# Neural-network predictions (not simulated directly)

ML-r2SCAN run on Ga8Fe15Co5Ge4 [I4/mmm] finished: plasma energy ħω_p = 3.63 eV
ML-r2SCAN+rVV10 run on ZrTeSe [P-31m] finished: plasma energy ħω_p = 0.88 eV
ML-r2SCAN run on HfNiPd [P63/mmc] finished: plasma energy ħω_p = 4.35 eV
ML-r2SCAN run on ZrMnCu4 [F-43m] finished: plasma energy ħω_p = 3.63 eV
ML-r2SCAN run on LaMg3Mn4Cu5Mo [C2] finished: plasma energy ħω_p = 1.87 eV
ML-r2SCAN run on Ni5PtAl2 [Pbam] finished: plasma energy ħω_p = 3.72 eV
ML-r2SCAN run on Ca2MnRu [P4/mmm] finished: plasma energy ħω_p = 3.37 eV
ML-r2SCAN run on Hf5AlSn3 [P63/mcm] finished: plasma energy ħω_p = 2.87 eV
ML-r2SCAN run on YbAl16Zn6Ge7Ir2 [Fm-3m] finished: plasma energy ħω_p = 2.55 eV
ML-r2SCAN run on GdMg3Ni8 [R3m] finished: plasma energy ħω_p = 3.41 eV
ML-r2SCAN run on Ba2Pd6SbSe [P1] finished: plasma energy ħω_p = 2.22 eV
ML-r2SCAN run on SrMo2O5 [C2/m] finished: plasma energy ħω_p = 1.87 eV
ML-r2SCAN run on Y3AuZn2 [P4/mmm] finished: plasma energy ħω_p = 3.94 eV
ML-r2SCAN run on Ca12Mg2Ti9Al27Pd6 [P3m1] finished: plasma energy ħω_p = 1.78 eV
ML-r2SCAN run on La3Pd4Zn7 [C2/m] finished: plasma energy ħω_p = 3.47 eV
ML-r2SCAN run on Ca2ZnIn2 [C2/m] finished: plasma energy ħω_p = 3.70 eV
ML-r2SCAN run on NaCo8Al6Sb2 [P4/mmm] finished: plasma energy ħω_p = 3.17 eV
ML-r2SCAN run on MgAuIn [Pnma] finished: plasma energy ħω_p = 5.99 eV
ML-r2SCAN run on HfNi4Pd [F-43m] finished: plasma energy ħω_p = 3.33 eV
ML-r2SCAN run on Ca9La14Mn7Si21Ir29 [I-4m2] finished: plasma energy ħω_p = 1.51 eV
ML-r2SCAN run on ZrTaNbVRh3 [P1] finished: plasma energy ħω_p = 3.11 eV
ML-r2SCAN run on NbRu3Pt2 [P4/mmm] finished: plasma energy ħω_p = 5.99 eV
ML-r2SCAN run on MgZr2Be2Si7 [P31m] finished: plasma energy ħω_p = 3.37 eV
ML-r2SCAN run on V6Sn2C [P-62m] finished: plasma energy ħω_p = 1.73 eV
ML-r2SCAN run on Ca6H8Se [R-3] finished: plasma energy ħω_p = 1.76 eV
ML-r2SCAN run on CoRuSi2 [P4/mmm] finished: plasma energy ħω_p = 5.35 eV
ML-r2SCAN run on YPdSn2 [Pnma] finished: plasma energy ħω_p = 2.92 eV
ML-r2SCAN run on LuHf3C4 [Cmmm] finished: plasma energy ħω_p = 5.16 eV
ML-r2SCAN run on CaLaMg6Bi8 [Imm2] finished: plasma energy ħω_p = 3.49 eV
ML-r2SCAN run on Mg14HfZr [Pm] finished: plasma energy ħω_p = 3.44 eV
ML-r2SCAN run on Mn3Be2Cu8SnRh [P-1] finished: plasma energy ħω_p = 3.64 eV
ML-r2SCAN run on La12ZnGe5 [Immm] finished: plasma energy ħω_p = 1.46 eV